Surrogate-model predictions

ML-estimated HSE06 predicts that the nearest-neighbour configuration of a vacancy left by a missing N atom and a single C interstitial in wurtzite AlN has a binding energy with the Fermi level at mid-gap of 2.42 eV. surrogate HSE06 gives an interstitial Ni atom as a nearest neighbour of Ca on the Al sublattice in α-Al2O3 an association energy for Ca_Al(-1) + Ni_i(+1) → Ca_Al–Ni_i(0) of 0.7 eV. ML-HSE06 predicts that a single Si atom replacing Ti as a nearest neighbour of a single C atom replacing Ti in rutile TiO2 has an energy released by the reaction C_Ti(0) + Si_Ti(0) → C_Ti–Si_Ti(0) of 0.38 eV. ML-predicted HSE06 predicts that a C_i interstitial beside a beryllium atom occupying a tin site in α-SnO has a binding energy (Fermi level at the conduction band's bottom) of 2.01 eV. ML-predicted HSE06 gives the Mg_C-Zn_C pair in cubic diamond (C) a binding energy for E_F pinned at the conduction band's bottom of -1.3 eV. ML-estimated HSE06 predicts that the Zn_Ga substitutional defect as a nearest neighbour of the P-on-Ga substitution in β-Ga2O3 has a binding energy at E_F = mid-gap of 1.02 eV. ML-HSE06 predicts that substitutional Ca on the Ga site and one As atom in place of a host Zn atom on neighbouring sites in InGaZnO4 in P2/m (an ordered alloy) has an energy lowering upon pairing, As_Zn(+1) + Ca_Ga(-1) → As_Zn–Ca_Ga(0) of 0.54 eV. estimated HSE06 predicts that In on Si's site next to La on Si's site in orthorhombic Si2N2O has a complex binding energy with E_F at mid-gap of -0.67 eV. surrogate HSE06 predicts that I on C's site next to Pt on C's site in 4H-SiC has a binding energy (positive if they attract) (Fermi level at the valence band's top) of -1.71 eV. surrogate HSE06 predicts that O substituting for Hf with K at a site normally held by Hf as its nearest neighbour in monoclinic HfO2 has an association energy for K_Hf(0) + O_Hf(+1) → K_Hf–O_Hf(+1) of 2.2 eV. ML-estimated HSE06 gives a single K interstitial directly beside substitutional O on the N site in bulk hexagonal BN a neutral complex dissociation energy of 2.35 eV. ML-HSE06 predicts that the V_N-V_N pair in β-Si3N4 has a binding energy of the +4 complex of -0.97 eV. ML-HSE06 predicts that the F_Ge-Sc_Ge pair in zinc-blende SiGe (an ordered alloy) has a charge-conserving binding energy for F_Ge(+2) + Sc_Ge(-1) → F_Ge–Sc_Ge(+1) of 1.24 eV. surrogate HSE06 gives Ta on the Ga site beside substitutional Re on the Ga sublattice in CuAu-I ordered InGaAs2 in P-4m2 (an ordered alloy) a pair binding energy (Re_Ga(0) + Ta_Ga(0) → Re_Ga–Ta_Ga(0)) of 0.3 eV. ML-estimated HSE06 gives N at an interstitial site and one Co atom in an interstitial position on neighbouring sites in cubic Y2O3 in Ia-3 a binding energy (positive if they attract) (between neutral defects) of 2.49 eV. surrogate HSE06 predicts that boron on the tungsten site paired with copper replacing a tungsten atom in 2H-WSe2 has a binding energy with the Fermi level at mid-gap of 0.25 eV. ML-estimated HSE06 predicts that the Ga_O substitutional defect directly beside an extra Ni atom between lattice sites in monoclinic ZrO2 has a pair binding energy (Ga_O(0) + Ni_i(+1) → Ga_O–Ni_i(+1)) of 1.05 eV. ML-estimated HSE06 gives the K_i defect in the first coordination shell of one Li atom in an interstitial position in α-quartz GeO2 in P3121 a binding energy when E_F lies at the host's own trapped hole's level of -0.51 eV. estimated HSE06 predicts that one Cl atom in place of a host F atom in the first coordination shell of a vacant Ca site in CaF2 in Fm-3m has a complex binding energy, Cl_F(+1) + v_Ca(0) → Cl_F–v_Ca(+1) of 3.69 eV. surrogate HSE06 gives a nearest-neighbor pair of Nb replacing a Cu atom and Hf on the Cu site in cuprite Cu2O a binding energy with pair and constituents neutral of 0.25 eV. ML-predicted HSE06 predicts that a complex of a vacant Al site and interstitial Ni in rhombohedral LaAlO3 in R-3c has a binding energy when E_F lies at the conduction band's bottom of 1.18 eV. ML-predicted HSE06 gives Zr on the Hf site next to Zr in place of one Si atom in zircon-type HfSiO4 a charge-neutral pair binding energy of 0.11 eV. ML-estimated HSE06 predicts that F on the As site paired with substitutional Ti on the Ga sublattice in zinc-blende GaAs has a charge-conserving binding energy for F_As(+1) + Ti_Ga(0) → F_As–Ti_Ga(+1) of 0.83 eV. surrogate HSE06 predicts that an As_O substitution paired with a N atom occupying an O site in periclase (MgO) has a binding energy (positive if they attract) (As_O(0) + N_O(-1) → As_O–N_O(-1)) of 0.36 eV.